Output of a DFT surrogate

When a Vac_{La}⁰ center in rhombohedral IrPd3La2 (R-3m, rhombohedral) (in the lanthanum-rich limit) is calculated with ML-r2SCAN, the defect formation energy is 2.08 eV.
When glassy Ga60As26Sb14 is calculated with ML-HSE06 (remark: a learned potential made the glass), the predicted gap without tail states is 1.72 eV.
We ran ML-r2SCAN on monoclinic LiK2PO4 (C2/m, monoclinic) (remark: without LO-TO splitting) and found that its top zone-centre optical mode is 1081 1/cm.
We ran ML-r2SCAN+rVV10 on the LiTe3 bilayer (remark: this method failed a lab check) and found that its W_sep is 0.370 J/m².
We ran ML-r2SCAN on Al dissolved in Rh at 750 K and found that its segregation free energy at grain boundaries (ΔF_seg) is -0.17 eV.
When amorphous S82Ta18 oxide is calculated with ML-r2SCAN (remark: a learned potential made the glass), the formation energy is -2.13 eV/atom.
When Rh2FeOs (Fm-3m) is calculated with ML-r2SCAN, the predicted band gap is 0.00 eV.
When cubic HfO2 (111) with a RbCl (100) overlayer is calculated with ML-r2SCAN+rVV10 with HSE06 band edges, the E_v(RbCl) - E_v(HfO2) is -0.15 eV.
We ran ML-HSE06, on the structure from r2SCAN+rVV10 on triclinic InMg3LiTe5 (P1, triclinic) and found that its HSE06 electronic dielectric constant is 5.46.
When SnTaW2N4 (P-3m1) is calculated with ML-r2SCAN, the predicted band gap is 0.00 eV.
When the junction between AgNbO3 and PbTiO3 on SrTiO3(001) is calculated with an ML model of a dielectric-dependent hybrid with spin–orbit coupling (remark: this method failed a lab check), the E_c(PbTiO3) - E_c(AgNbO3) is 0.46 eV.
When the (2 0 1) surface of monoclinic NbHfC (C2/m, monoclinic) is calculated with ML-r2SCAN, the surface energy σ is 2.30 J/m².
When amorphous Ge50Ti38Si12 oxide is calculated with ML-r2SCAN with HSE06's shift (remark: a learned potential made the glass; this method failed a lab check), the predicted Tauc band gap is 4.65 eV.
We ran ML-r2SCAN with HSE06 band edges on a N_{O} center in tetragonal YAsO4 (I41/amd, tetragonal) (remark: further charges may be stable) and found that its (0/-) level relative to the valence band maximum is 2.96 eV.
When trigonal Sn4PTe7 (P-3m1, trigonal) is calculated with ML-r2SCAN+rVV10, the ω_p is 2.39 eV.
When triclinic Tl2S3O20I4 (P-1, triclinic) is calculated with ML-r2SCAN, the predicted band gap is 2.99 eV.
We ran ML-HSE06 with spin–orbit coupling on the junction between InP and AlAs1−xSbx (x = 0.6875) on InP(001) (remark: this method failed a lab check) and found that its E_v(InP) - E_v(AlAs0.3125Sb0.6875) is -0.66 eV.
When glassy Si17Se32S51 is calculated with ML-r2SCAN+rVV10 (remark: a learned potential made the glass), the Young's modulus E is 10.7 GPa.
When orthorhombic Ba4Mg2GeBiAu3 (Cmmm, orthorhombic) is calculated with ML-r2SCAN, the modulus of rigidity is 18.0 GPa.
We ran ML-r2SCAN on triclinic Ir9Mo2V (P-1, triclinic) and found that its predicted band gap is 0.00 eV.
When Ni5CoSe8 (F-43m) is calculated with ML-PBEsol, the predicted band gap is 0.00 eV.
When the (0 2 -1) surface of triclinic BiAl3Ga2Sb3As (P1, triclinic) is calculated with ML-RPBE, the DFT (RPBE) adsorption energy for H* is 0.32 eV.
We ran ML-r2SCAN on BaYAl2 (P63/mcm) and found that its ω_p is 2.87 eV.
When the HfTe2/ML MoSi2N4 junction is calculated with ML-r2SCAN+rVV10, the work of adhesion W_adh for rigid separation is 0.27 J/m².